These calculated values have been blurred a little, so none is exact

formula & symmetry & case & functional & remark & result \\
\hline
BN & F-43m & C on N's site next to a vacancy of B & approximate HSE06 & C_N–v_B(-3) may not be converged; C_N–v_B can rearrange into a lower defect & complex binding energy (energy cost of separating the pair) for $\mathrm{C_{N}}$′ + $\mathrm{V_{B}}$′′ ⇌ ($\mathrm{C_{N}}$-$\mathrm{V_{B}}$)′′′ -0.75 eV \\
beta-Ga2O3 & C2/m & Hf on Ga's site next to Mg on Ga's site & approximate HSE06 & - & complex binding energy (energy cost of separating the pair) for neutral defects 3.78 eV \\
diamond-cubic Ge & #227 & ($\mathrm{As_{Ge}}$ + $\mathrm{C_{Ge}}$) complex & approximate HSE06 & - & complex binding energy (energy cost of separating the pair) for $\mathrm{As_{Ge}}^{•}$ + $\mathrm{C_{Ge}}^{×}$ ⇌ ($\mathrm{As_{Ge}}$-$\mathrm{C_{Ge}}$)$^{•}$ -0.47 eV \\
bixbyite In$_2$O$_3$ & - & ($\mathrm{N_{O}}$ + $\mathrm{Zn_{In}}$) complex & approximate HSE06 & - & complex binding energy (energy cost of separating the pair) for $\mathrm{N_{O}}^{×}$ + $\mathrm{Zn_{In}}$′ ⇌ ($\mathrm{N_{O}}$-$\mathrm{Zn_{In}}$)′ 0.25 eV \\
ordered Hf$_{0.5}$Zr$_{0.5}$O$_2$ & #7 & ($\mathrm{Mg_{Hf}}$ + $\mathrm{N_{O}}$) complex, ordered alloy phase & approximate HSE06 & - & complex binding energy (energy cost of separating the pair) for $\mathrm{Mg_{Hf}}$′′ + $\mathrm{N_{O}}$′ ⇌ ($\mathrm{Mg_{Hf}}$-$\mathrm{N_{O}}$)′′′ -0.76 eV \\
zircon-type HfSiO$_4$ & - & ($\mathrm{B_{Si}}$ + $\mathrm{F_{O}}$) complex & approximate HSE06 & - & (+/0) level relative to the valence band maximum -0.13 eV \\
wurtzite AlN & - & ($\mathrm{B_{Al}}$ + $\mathrm{N_{i}}$) complex & approximate HSE06 & - & (3+/2+) level relative to the valence band maximum 0.77 eV \\
ZnTe & #216 & ($\mathrm{Cl_{Te}}$ + $\mathrm{V_{Zn}}$) complex & approximate HSE06 & - & acceptor ionization energy (0/-) 0.32 eV \\
alpha-Al$_2$O$_3$ & #167 & ($\mathrm{Hf_{Al}}$ + $\mathrm{Zn_{Al}}$) complex & approximate HSE06 & Hf_Al–Zn_Al(-2) is lower with its parts further apart & (-/2-) level relative to the valence band maximum 7.67 eV \\
2H-WSe$_2$ & - & ($\mathrm{H_{i}}$ + $\mathrm{H_{i}}$) complex & approximate HSE06 & - & complex binding energy (energy cost of separating the pair) for $\mathrm{H_{i}}^{×}$ + $\mathrm{H_{i}}^{×}$ ⇌ ($\mathrm{H_{i}}$-$\mathrm{H_{i}}$)$^{×}$ 1.51 eV \\
α-GaN & - & ($\mathrm{C_{N}}$ + $\mathrm{O_{N}}$) complex & approximate HSE06 & - & complex binding energy (energy cost of separating the pair) for Fermi level at the conduction band minimum 0.43 eV \\
4H-SiC & #186 & ($\mathrm{Cl_{C}}$ + $\mathrm{P_{Si}}$) complex & approximate HSE06 & - & complex binding energy (energy cost of separating the pair) for $\mathrm{Cl_{C}}^{•}$ + $\mathrm{P_{Si}}^{•}$ ⇌ ($\mathrm{Cl_{C}}$-$\mathrm{P_{Si}}$)$^{••}$ 0.78 eV \\
TiO$_2$ & #136 & vacancy-assisted diffusion of substitutional chlorine on oxygen sites, rutile, +3 charge state & approximate r2SCAN & - & migration barrier in all three dimensions 2.12 eV \\
monoclinic ZrO$_2$ & #14 & ($\mathrm{Ca_{Zr}}$ + $\mathrm{Ca_{Zr}}$) complex & approximate HSE06 & the host may rearrange around Ca_Zr–Ca_Zr(-2) & (2-/4-) level relative to the valence band maximum 1.87 eV \\
rutile SnO$_2$ & - & ($\mathrm{Sb_{Sn}}$ + $\mathrm{V_{Sn}}$) complex & approximate HSE06 & the host may rearrange around Sb_Sn–v_Sn(0); Sb_Sn–v_Sn can rearrange into a lower defect; v_Sn(0) can rearrange into a lower defect; the host may rearrange around v_Sn(0); v_Sn can rearrange into a lower defect & complex binding energy (energy cost of separating the pair) for neutral defects 1.52 eV \\
Cu2O & Pn-3m & Sb migration by the interstitial mechanism, cuprite, charge +1 & approximate HSE06 & The lowest form's or the saddle's largest moves, in the smaller cell and then in HSE06, add up to over 0.8 Å, so HSE06's value is less sure; In HSE06, in the smaller cell, the end of a hop relaxed to below the form that HSE06's barrier counts from, so that barrier may be too low by about 0.2 eV & migration barrier in all three dimensions 0.39 eV \\
alpha-SnO & P4/nmm & Y on Sn's site next to a vacancy of O & approximate HSE06 & Y_Sn–v_O(+1) has rearranged away from the named sites & complex binding energy (energy cost of separating the pair) for $\mathrm{Y_{Sn}}^{•}$ + $\mathrm{V_{O}}^{×}$ ⇌ ($\mathrm{Y_{Sn}}$-$\mathrm{V_{O}}$)$^{•}$ -0.43 eV \\
Ir & Fm-3m & Al migration by the vacancy mechanism, fcc, on Ir's site, paired with a vacancy of Ir & approximate r2SCAN & - & migration barrier in all three dimensions 2.1 eV \\
InGaZnO$_4$ & #10 & ($\mathrm{Al_{Zn}}$ + $\mathrm{F_{O}}$) complex, ordered alloy phase & approximate HSE06 & - & complex binding energy (energy cost of separating the pair) for $\mathrm{Al_{Zn}}^{•}$ + $\mathrm{F_{O}}^{•}$ ⇌ ($\mathrm{Al_{Zn}}$-$\mathrm{F_{O}}$)$^{••}$ -0.6 eV \\
GaSb-I & - & ($\mathrm{Si_{Sb}}$ + $\mathrm{H_{i}}$) complex & approximate HSE06 & - & complex binding energy (energy cost of separating the pair) for Fermi level in the middle of the gap 1.06 eV \\
ZrSiO$_4$ & #141 & sulfur diffusing interstitially, zircon-type, +2 charge state & approximate HSE06 & - & migration barrier along [0 0 1] 1.41 eV \\
diamond cubic Si & Fd-3m & N on Si's site next to interstitial Ni & approximate HSE06 & - & complex binding energy (energy cost of separating the pair) for $\mathrm{N_{Si}}^{•}$ + $\mathrm{Ni_{i}}^{×}$ ⇌ ($\mathrm{N_{Si}}$-$\mathrm{Ni_{i}}$)$^{•}$ 0.38 eV \\
m-HfO$_2$ & - & ($\mathrm{S_{O}}$ + $\mathrm{N_{i}}$) complex & approximate HSE06 & S_O–N_i(+8) may not be converged; S_O–N_i(+6) may not be converged; S_O–N_i can rearrange into a lower defect; a level of S_O–N_i may be missing & (8+/6+) level's depth below the conduction band minimum 4.6 eV \\
CaF2 & Fm-3m & Cu migration by the vacancy mechanism, fluorite-type, on Ca's site, paired with a vacancy of Ca, charge -2, unpaired electrons: 1 & approximate r2SCAN & - & migration barrier in all three dimensions 1.62 eV \\
InP & #216 & sodium diffusing interstitially, zinc-blende, +1 charge state & approximate r2SCAN & - & migration barrier in all three dimensions 0.99 eV \\
beta-Si$_3$N$_4$ & - & ($\mathrm{H_{i}}$ + $\mathrm{O_{i}}$) complex & approximate HSE06 & the host may rearrange around H_i–O_i(-1); the host may rearrange around O_i(-2) & complex binding energy (energy cost of separating the pair) for Fermi level in the middle of the gap 2.77 eV \\
cubic Y2O3 & Ia-3 & F on O's site next to a vacancy of O & approximate HSE06 & - & complex binding energy (energy cost of separating the pair) for $\mathrm{F_{O}}$′ + $\mathrm{V_{O}}$′ ⇌ ($\mathrm{F_{O}}$-$\mathrm{V_{O}}$)′′ 0.33 eV \\
wurtzite BeO & - & ($\mathrm{B_{Be}}$ + $\mathrm{V_{Be}}$) complex & approximate HSE06 & - & (2+/+) level relative to the valence band maximum 0.35 eV \\
zinc-blende GaAs & F-43m & As on Ga's site next to In on Ga's site & approximate HSE06 & - & complex binding energy (energy cost of separating the pair) for $\mathrm{As_{Ga}}^{•}$ + $\mathrm{In_{Ga}}^{×}$ ⇌ ($\mathrm{As_{Ga}}$-$\mathrm{In_{Ga}}$)$^{•}$ -0.08 eV \\
zinc-blende ZnSe & F-43m & Li on Zn's site next to N on Se's site & approximate HSE06 & - & complex binding energy (energy cost of separating the pair) for $\mathrm{Li_{Zn}}$′ + $\mathrm{N_{Se}}$′ ⇌ ($\mathrm{Li_{Zn}}$-$\mathrm{N_{Se}}$)′′ -0.45 eV \\
C & #227 & fluorine diffusing interstitially, diamond-cubic, +1 charge state & approximate r2SCAN & The program warned of excitonic_instability at the lowest form or on the highest hop, so an electronic state may not be the lowest; At the highest saddle the closed shell isn't the lowest electronic state; If the spin changes on the way, to 2 unpaired electrons, the barrier in HSE06 could be as low as 4.49 eV & migration barrier in all three dimensions 4.68 eV \\
wurtzite ZnO & - & ($\mathrm{Ag_{Zn}}$ + $\mathrm{Al_{Zn}}$) complex & approximate HSE06 & - & (+/0) level relative to the valence band maximum 0.93 eV \\